At the ML-r²SCAN level, amorphous Co52Y18Ni11B19 (remark: a learned potential made the glass) shows a formation energy of -0.09 eV/atom.
At the ML-r²SCAN+rVV10 level, amorphous (Al2O3)0.311(SiO2)0.527(TiO2)0.122(B2O3)0.041 (remark: a learned potential made the glass) shows a formation energy of -3.05 eV/atom.
At the ML-r²SCAN level, amorphous Zr84B16 (remark: a learned potential made the glass) shows a formation energy of -0.04 eV/atom.
At the ML-r²SCAN+rVV10 level, amorphous Se53Sn47 oxide (remark: a learned potential made the glass) shows a formation energy of -1.39 eV/atom.
At the ML-r²SCAN+rVV10 level, amorphous Si50Ge35Ni15 oxide (remark: a learned potential made the glass) shows a formation energy of -2.38 eV/atom.
According to ML-r²SCAN+rVV10, amorphous Ge14Sn12Se74 (remark: a learned potential made the glass) has a formation energy of -0.17 eV/atom.
According to ML-r²SCAN+rVV10, amorphous (La2O3)0.235(SiO2)0.272(HfO2)0.259(SrO)0.235 (remark: a learned potential made the glass) has a formation energy of -3.54 eV/atom.
According to ML-r²SCAN+rVV10, amorphous Si91H9 (at.%, mass density 2.163 g cm⁻³) (remark: a learned potential made the glass) has a formation energy of 0.27 eV/atom.
According to ML-r²SCAN+rVV10, amorphous (ZrO2)0.925(Y2O3)0.075 (remark: a learned potential made the glass) has a formation energy of -3.70 eV/atom.
According to ML-r²SCAN+rVV10, amorphous Mg0.75Si0.25O0.586N0.442 (remark: a learned potential made the glass) has a formation energy of -2.09 eV/atom.
According to ML-r²SCAN+rVV10, amorphous As23In10Se51Te16 (remark: a learned potential made the glass) has a formation energy of -0.12 eV/atom.
According to ML-r²SCAN+rVV10, amorphous (SiO2)0.674(K2O)0.087(GeO2)0.13(CaO)0.109 (remark: a learned potential made the glass) has a formation energy of -2.80 eV/atom.
According to ML-r²SCAN+rVV10, amorphous La92H8 (mass density 2.263 g cm⁻³) (remark: a learned potential made the glass) has a formation energy of 0.03 eV/atom.
At the ML-r²SCAN+rVV10 level, amorphous Sc58Ir42 oxynitride with 39% N (remark: a learned potential made the glass) shows a formation energy of -2.25 eV/atom.
According to ML-r²SCAN+rVV10, amorphous (HfO2)0.579(ZrO2)0.368(Ta2O5)0.053 (remark: a learned potential made the glass) has a formation energy of -3.63 eV/atom.
According to ML-r²SCAN+rVV10, amorphous (Bi2O3)0.368(TiO2)0.529(La2O3)0.103 (remark: a learned potential made the glass) has a formation energy of -2.47 eV/atom.